Estimates, from a fitted model

# ML-estimated melting point [K]; ML-estimated Debye temperature θ_D [K]; ML-estimated elastic modulus [GPa]; ML-estimated enthalpy of formation [eV/atom]
Fm-3m Cs3PrBr6 1047 113 15.1 -2.2
silicon tetrahydride 104 221 7.5 0.03
NiP5 1072 487 158 -0.25
K3In2 722 148 14.5 -0.18
Mg2GeTe4 1051 190 36.6 -0.62
Be2Rh 1884 583 254 -0.52
Ag4Sb 870 177 61 0.01
Y26Ru8Cu9 1142 242 75 -0.29
SbSr 1483 213 51 -1.1
V2W2O9 1800 429 182 -2.4
CsScTe2 1462 177 44.0 -1.5
strontium monocarbide 1492 240 40.1 -0.17
Ca7MnSiF12 1378 448 90 -3.7
KN 697 258 29.3 -0.13
MnH3 799 559 101 0.01
Gd0.3Y0.7 1550 208 58 -0.08
Ag57Ru13 1149 231 111 0.24
MgTiSeO6 1348 567 171 -2.2
BaO4 925 238 41.1 -1.2
CoIn2O3Br 1567 281 88 -1.5
Eu4Sn3S9 1351 232 58 -1.5
Mn3Te8O28 1231 441 163 -1.3
CeCuO2 2125 304 92 -2.6
Rb3EuCl6 979 153 19.1 -2.3
thionyl difluoride 164 159 9.1 -1.6
CsTl4PO9 1214 236 72 -1.4
Br7IrTc 654 129 23.1 -0.51
BrFeHI3Tl 554 113 18.3 -0.51
Ba2Tb5Y2Ag3S14 1718 260 81 -2.0
Li2MnF4 1033 472 73 -3.1
SmIO 1731 202 56 -3.0
Er2MoRh 1542 214 88 -0.42